ML-DFT (r2SCAN) predicts that CsCa2(HPO4)(H2PO4)3·2H2O (P1, #1) has a shear modulus of 18.3 GPa.

ML-DFT (r2SCAN) gives Al2MoO5 (P-1, #2) a shear modulus of 127 GPa.

ML-DFT (r2SCAN) predicts that amorphous Al52Si27Ta21 oxide (remark: a learned potential made the glass) has a formation energy of -3.01 eV/atom.

an ML model of a dielectric-dependent hybrid + spin-orbit coupling gives β-Al0.75In0.25GaO3/β-Al1.5Ga0.5O3 on β-Al0.75In0.5Ga0.75O3(−201) (remark: this method failed a lab check) a hole barrier from the first layer into the second of 0.38 eV.